Rough figures, taken from calculations and perturbed at random.

Question: For the In₀.₉₃₇₅Al₀.₀₆₂₅As₀.₇₅P₀.₂₅/InAs₀.₄₃₇₅P₀.₅₆₂₅ heterojunction grown on InAs(110), what is the valence band discontinuity ΔEv (positive if higher in In₀.₉₃₇₅Al₀.₀₆₂₅As₀.₇₅P₀.₂₅) in approximate HSE06 + SOC? Answer: 0.15 eV.
For Mg on Si's site next to Zr on Si's site in α-quartz SiO2 (P3221) (remark: Mg_Si–Zr_Si(0) has rearranged away from the named sites; the host may rearrange around Mg_Si–Zr_Si(0); the host may rearrange around Mg_Si(0)), the binding energy Eb for neutral pair from neutral constituents (> 0 is attractive) at the approximate hybrid DFT (HSE06) level of theory is about 2.12 eV.
The binding energy Eb for (P(Si)–Fᵢ)⁻² formed from P(Si)⁻¹ + Fᵢ⁻¹ (> 0 is attractive) that approximate DFT (r2SCAN) assigns to P on Si's site next to interstitial F in α-quartz SiO2 (P3221) (remark: the host may rearrange around P_Si–F_i(-2); F_i can rearrange into a lower defect) is 0.10 eV.
The approximate DFT (r2SCAN) prediction for the metastable (+4/+3) charge transition level above the VBM of Ga at the Al position adjacent to C at the N position (GaAl–CN) in 2H-AlN is about -0.1 eV.
Modelling Na in an interstitial position adjacent to Hf at the Si position (Naᵢ–Hf(Si)) in alpha-quartz SiO₂ with approximate hybrid DFT (HSE06), one finds that the binding energy Eb for neutral pair from neutral constituents (> 0 is attractive) is about 0.66 eV.
The short answer is that the approximate hybrid DFT (HSE06) three-dimensional migration energy for Moᵢ migration in cuprite Cu₂O (+2 charge state) (remark: The search reached its limit of time before it had tried every likely hop, so a lower path is likelier than usual) is about 1.2 eV.
For Al0.25Ga0.75As0.6875P0.3125/In0.125Ga0.875As0.6875P0.3125 on In0.375Ga0.625P(001), the approximate HSE06 + SOC conduction band discontinuity ΔEc (positive if higher in In₀.₁₂₅Ga₀.₈₇₅As₀.₆₈₇₅P₀.₃₁₂₅) is -0.41 eV.
Based on approximate DFT (r2SCAN), the lowest total energy found for defects 3.89 Å apart minus that of the nearest pair in the -1 charge state for Ge at the Si position adjacent to Al at the Si position (GeSi–AlSi) in β-Si₃N₄ (P6₃/m) is estimated at about 0.1 eV.
System: the phosphorus dopant replacing silicon at site 1 of atomic plane 4 (coordinated by 4 Si) at the interface between silicon and amorphous Ti₀.₃₃Si₀.₆₇, sample 1; functional: approximate HSE06 + SOC; segregation energy E_seg from the bulk: about -0.46 eV.
The approximate hybrid DFT (HSE06) functional places the (0/−2) charge transition level below the CBM for Sc on Hf's site next to interstitial H in HfZrO4 (Pc, an ordered alloy) at about 0.98 eV.
In the case of vanadium at the Si position adjacent to Sc at the Si position in 4H-SiC, the binding energy Eb for Fermi energy at the conduction band edge (> 0 is attractive) from approximate hybrid DFT (HSE06) is -0.42 eV.
Estimated upper bound for the barrier height of long-range 3-D migration for Caᵢ migration in α-quartz SiO₂ (+2 charge state) (approximate DFT (r2SCAN)): about 1.98 eV.
With the approximate hybrid DFT (HSE06) functional, the (0/−1) charge transition level above the VBM for a vacancy on the C sublattice adjacent to P at the Si position (VC–PSi) in 4H-SiC (P6₃mc) works out to about 2.86 eV.
In approximate hybrid DFT (HSE06), the (0/−1) charge transition level above the VBM associated with Zr at the Al position adjacent to Ca at the Al position (ZrAl–CaAl) in α-Al₂O₃ is about 6.66 eV.
Method: approximate DFT (r2SCAN); property: energy of segregation from the germanium interior to the interface; structure: Tl substituting for Ge or Si at the interface of Ge grown on Si₀.₂₅Ge₀.₇₅(001) (1.59 x 10^14 cm^-2) (remark: the alloy is an ordered stand-in); value: 0.05 eV.
The Schottky barrier Φp for the Hf₃Si₂/Si(100) interface, with Bi segregated at the interface (remark: this method failed its lab check), according to approximate r2SCAN with HSE06 band edges, is about 0.5 eV.
